ML-r²SCAN+rVV10 gives CaRuAs₂ (space group No. 206) a quasi-static Q_LSPR (−ε1/ε2) at 633 nm of 0.0.

ML-r2SCAN gives MgPdCuIn (space group F-43m) a quasi-static Q_LSPR (−ε1/ε2) at 633 nm of 3.2.

ML-r2SCAN predicts that ScIrB₄ (space group No. 87) has a quasi-static Q_LSPR (−ε1/ε2) at 633 nm of 0.0.

ML-r2SCAN predicts that Ag₂In₂Al (space group No. 15) has a quasi-static Q_LSPR (−ε1/ε2) at 633 nm of 1.0.

ML-r2SCAN gives Y3Fe4Co2Ir9 (space group P2/m) a quasi-static Q_LSPR (−ε1/ε2) at 633 nm of 0.1.

ML-r2SCAN gives Sc3YC (space group Cmcm) a quasi-static Q_LSPR (−ε1/ε2) at 633 nm of 0.0.

ML-r2SCAN predicts that Nd₂Rh₃Ge (space group No. 166) has a quasi-static Q_LSPR (−ε1/ε2) at 633 nm of 0.1.

ML-r2SCAN predicts that ScSn₂Cu (space group No. 129) has a quasi-static Q_LSPR (−ε1/ε2) at 633 nm of 0.3.

ML-r2SCAN predicts that SrTmAgIn₂ (space group No. 119) has a quasi-static Q_LSPR (−ε1/ε2) at 633 nm of 0.3.

ML-r2SCAN predicts that HoAu₂Ga (space group No. 194) has a quasi-static Q_LSPR (−ε1/ε2) at 633 nm of 0.3.

ML-r2SCAN gives NbCdGa (space group No. 194) a quasi-static Q_LSPR (−ε1/ε2) at 633 nm of 0.0.

ML-r²SCAN+rVV10 predicts that K₅Ba₂O₃ (space group No. 160) has a quasi-static Q_LSPR (−ε1/ε2) at 633 nm of 0.3.

ML-r2SCAN gives Cu₆AgAl (space group No. 187) a quasi-static Q_LSPR (−ε1/ε2) at 633 nm of 2.1.

ML-r2SCAN gives Zr₄GeC₂S (space group No. 187) a quasi-static Q_LSPR (−ε1/ε2) at 633 nm of 0.1.

ML-r2SCAN gives CaRhGa₂ (space group No. 62) a quasi-static Q_LSPR (−ε1/ε2) at 633 nm of 0.0.

ML-r2SCAN predicts that Mg₆In₅Sn (space group No. 25) has a quasi-static Q_LSPR (−ε1/ε2) at 633 nm of 1.3.